Approximate values from a learned model for real and hypothetical materials.

crystal & method & remark & index of refraction at 633 nm \\
\hline
amorphous Al$_2$O$_3$-HfO$_2$-La$_2$O$_3$-SiO$_2$ (30.6 mol% HfO$_2$, 8.1 mol% SiO$_2$ and 7.3 mol% La$_2$O$_3$, balance Al$_2$O$_3$) & ML-r2SCAN with HSE06's shift & a learned potential made the glass; this method failed a lab check & 1.794 \\
amorphous BaO-Nb$_2$O$_5$-ZnO-Al$_2$O$_3$ (17 mol% Nb$_2$O$_5$, 8.5 mol% ZnO and 4.2 mol% Al$_2$O$_3$, balance BaO) & ML-r2SCAN with HSE06's shift & a learned potential made the glass; this method failed a lab check & 1.898 \\
amorphous TiO$_2$-GeO$_2$-SiO$_2$-TeO$_2$ (26 mol% GeO$_2$, 19 mol% SiO$_2$ and 16 mol% TeO$_2$, balance TiO$_2$) & ML-r2SCAN with HSE06's shift & a learned potential made the glass; this method failed a lab check & 1.944 \\
amorphous Al$_{0.53}$Sr$_{0.47}$O$_{1.05}$N$_{0.14}$ & ML-r2SCAN with HSE06's shift & a learned potential made the glass; this method failed a lab check & 1.779 \\